Surrogate-model predictions for known or invented materials.

Task: estimate the ML-r2SCAN result for CdYb3Ba2Si3Te9(010) surface (Cm, no. 8).
Answer: electron work function 3.91 eV

Q: What does ML-HSE06 give for melt-quenched amorphous Sr–Si–Ta–O (17.7 at.% Sr, 10.9 at.% Si, 9.1 at.% Ta and 62.3 at.% O) (remark: a learned potential made the glass)?
A: The predicted energy gap including band tails is 5.16 eV.